Formula  Functional  Remark  Mass density [g/cm³]
a-LaAlHfON (24 at.% La, 15 at.% Al, 3.9 at.% Hf, 38.8 at.% O and 18.3 at.% N)  ML-r2SCAN+rVV10  a learned potential made the glass  5.75
Fe–Al–C metallic glass (87 at.% Fe, 7 at.% Al and 6 at.% C)  ML-r2SCAN  a learned potential made the glass  7.23
amorphous lanthanum titanium oxide (Ti/(La+Ti) = 0.17)  ML-r2SCAN+rVV10  a learned potential made the glass  5.95
amorphous indium germanium titanium oxide (Ge/(In+Ge+Ti) = 0.27, Ti/(In+Ge+Ti) = 0.25)  ML-r2SCAN+rVV10  a learned potential made the glass  5.53
a-Ge–As–Se (24 at.% Ge, 6 at.% As and 70 at.% Se)  ML-r2SCAN+rVV10  a learned potential made the glass  4.14
amorphous silicon boron yttrium zirconium oxide (B/(Si+B+Y+Zr) = 0.27, Y/(Si+B+Y+Zr) = 0.18, Zr/(Si+B+Y+Zr) = 0.1)  ML-r2SCAN+rVV10  a learned potential made the glass  3.12
amorphous Hf27Zr25Nb25Al23 oxide  ML-r2SCAN+rVV10  a learned potential made the glass  5.95
amorphous niobium zirconium aluminum oxide (Zr/(Nb+Zr+Al) = 0.32, Al/(Nb+Zr+Al) = 0.07)  ML-r2SCAN+rVV10  a learned potential made the glass  4.66
Fe–Ni–Nb–B metallic glass (49 at.% Fe, 23 at.% Ni, 19 at.% Nb and 9 at.% B)  ML-r2SCAN  a learned potential made the glass  8.08
a-AlHfSiON (27.5 at.% Al, 5.8 at.% Hf, 5.4 at.% Si, 56.4 at.% O and 4.9 at.% N)  ML-r2SCAN+rVV10  a learned potential made the glass  4.27
a-As–Sb–Se–S (8 at.% As, 61 at.% Sb, 21 at.% Se and 10 at.% S)  ML-r2SCAN+rVV10  a learned potential made the glass  5.55
a-BAlON (30.9 at.% B, 12 at.% Al, 42.9 at.% O and 14.3 at.% N)  ML-r2SCAN+rVV10  a learned potential made the glass  2.25
W–Ta–B metallic glass (60 at.% W, 13 at.% Ta and 27 at.% B)  ML-r2SCAN  a learned potential made the glass  16.44
amorphous Ni80Y20 oxynitride with 33% N  ML-r2SCAN+rVV10  a learned potential made the glass  5.70
amorphous tantalum germanium titanium oxide (Ge/(Ta+Ge+Ti) = 0.37, Ti/(Ta+Ge+Ti) = 0.15)  ML-r2SCAN+rVV10  a learned potential made the glass  5.74
amorphous zirconium aluminum magnesium oxide (Al/(Zr+Al+Mg) = 0.33, Mg/(Zr+Al+Mg) = 0.17)  ML-r2SCAN+rVV10  a learned potential made the glass  4.49
a-Sb–Te–Se (27 at.% Sb, 19 at.% Te and 54 at.% Se)  ML-r2SCAN+rVV10  a learned potential made the glass  5.28
amorphous silicon potassium boron oxide (K/(Si+K+B) = 0.27, B/(Si+K+B) = 0.21)  ML-r2SCAN+rVV10  a learned potential made the glass  2.16
amorphous Zr86Fe14 oxynitride with 13% N  ML-r2SCAN+rVV10  a learned potential made the glass  5.53
amorphous Si57Te43 oxide  ML-r2SCAN+rVV10  a learned potential made the glass  3.85
a-Sc–Ge–As–S (44 at.% Sc, 10 at.% Ge, 13 at.% As and 33 at.% S)  ML-r2SCAN+rVV10  a learned potential made the glass  3.97
amorphous titanium barium zirconium oxide (Ba/(Ti+Ba+Zr) = 0.33, Zr/(Ti+Ba+Zr) = 0.13)  ML-r2SCAN+rVV10  a learned potential made the glass  4.63
amorphous Ta63Ba37 oxide  ML-r2SCAN+rVV10  a learned potential made the glass  6.86
a-IGZO (Ga:In:Zn = 48:37:15)  ML-r2SCAN+rVV10  a learned potential made the glass  5.95
amorphous tin tungsten titanium oxide (W/(Sn+W+Ti) = 0.21, Ti/(Sn+W+Ti) = 0.12)  ML-r2SCAN+rVV10  a learned potential made the glass  6.28
amorphous hafnium yttrium oxide (Y/(Hf+Y) = 0.37)  ML-r2SCAN+rVV10  a learned potential made the glass  7.95
a-ITO (Sn:In = 64:36)  ML-r2SCAN+rVV10  a learned potential made the glass  6.70
amorphous P67Sr33 oxide  ML-r2SCAN+rVV10  a learned potential made the glass  3.32
amorphous Si71Co21Al8 oxynitride with 28% N  ML-r2SCAN+rVV10  a learned potential made the glass  3.00
amorphous La68Ga24Al8 oxide  ML-r2SCAN+rVV10  a learned potential made the glass  5.83
a-Y–Fe–Si–B (9 at.% Y, 5 at.% Fe, 82 at.% Si and 4 at.% B)  ML-r2SCAN  a learned potential made the glass  3.98
a-AlHfON (19.9 at.% Al, 19.9 at.% Hf, 40.9 at.% O and 19.2 at.% N)  ML-r2SCAN+rVV10  a learned potential made the glass  7.03